In place of calculations or measurements, all entries below give a machine-learned model's estimate of what the named method would yield. Some random noise has been added.

What does ML-estimated r2SCAN give for the segregation energy (energy change on moving the dopant from inside the semiconductor to its most stable interface site) of Se on a host lattice site in the interfacial region of Fe/Ge(110) (remark: an idealized interface)? -2.25 eV.
The ML-estimated r2SCAN prediction for the interface segregation energy (lowest-energy interface site minus semiconductor bulk site) of the amorphous CaO/Si(001) interface with one Nb atom in an interstitial position (remark: an idealized interface; a learned potential made the glass) is 0.2 eV.
In this work, the interfacial work of separation (both surfaces relaxed, impurity retained by the one that binds it more strongly) for the Au(001)/rock salt-type NaCl(001) junction incorporating 6.5 atoms/nm² of Cl (remark: this method failed a lab check: a work of adhesion's change between two substrates) at the ML-estimated r2SCAN+rVV10 level is 0.34 J/m².
With ML-estimated r2SCAN, the segregation energy per dopant atom for substitutional Al on the Si site at the Si(001) face beneath a layer of amorphous Ta0.7La0.3O2.2 (remark: an idealized interface; a learned potential made the glass) is about -0.7 eV.
ML-estimated HSE06 pair dissociation energy (energy needed to split the neutral pair into isolated neutral defects) for the first-neighbour pair formed by Bi occupying one Si site and an extra Ta atom between lattice sites in SiGe, ordered as zinc blende (the real alloy is random): 0.21 eV.
For Mg on the Mo sublattice directly beside the Ni_Mo substitutional defect in monolayer MoS2 (remark: all defects neutral), the ML-estimated HSE06 defect-defect binding energy is 1.31 eV.
Turning to the first-neighbour pair formed by an interstitial Au atom and the Pd-on-Si substitution in SiGe, the ML-estimated HSE06 binding energy (drop in energy from two distant neutral defects to one neutral pair) amounts to about 1.64 eV.
The ML-estimated HSE06 data give the binding energy (energy released when two neutral defects form a neutral pair) for the first-neighbour pair formed by Sr on the Ga sublattice and one vanadium atom in place of a host Ga atom in wurtzite GaN as 3.7 eV.
For reference, the ML-estimated r2SCAN+rVV10 relaxed adhesion energy (work per area to split the interface, minimized over which surface keeps the impurity) for ReB2(10-10) (rhenium diboride structure) coated with Cd(0001), with 1.1e15 H atoms per square centimetre at the boundary (remark: this method has passed no lab check, and failed one on pairs that react) is about 0.9 J/m2.
Next is Ru(0001)/YVO4(100) (zircon structure) with Cl impurities at 1.0e15 cm⁻² between film and substrate (remark: this method failed a lab check: a work of adhesion's change between two substrates), where ML-estimated r2SCAN+rVV10 puts the relaxed work of separation at 0.4 J/m2.
The value we adopt for the ML-estimated r2SCAN relaxed work of separation of the Pb(001)/ζ-Fe2N-type Mo2C(111) stack with 4.8 B atoms per square nanometre between the layers (remark: not checked against measurements) is about 1.2 J/m².
The ML-estimated r2SCAN segregation energy per atom (most stable interface position minus a position inside the semiconductor) for Sb substituting for Si sitting between the amorphous Al0.6Ti0.4O1.7 film and the Si(001) surface (remark: an idealized interface; a learned potential made the glass) is -0.2 eV.
ML-estimated HSE06 predicts the pair binding energy for the 1NN complex of a single C interstitial with an interstitial Ti atom in hafnon, HfSiO4 (remark: all defects neutral) to be about 5.12 eV.
The segregation energy (best interface site versus semiconductor bulk, negative values favour pile-up) for one Cl atom in an interstitial position located at the Ge(001)/LaZn5 boundary (remark: an idealized interface), according to ML-estimated r2SCAN, is about -3.1 eV.
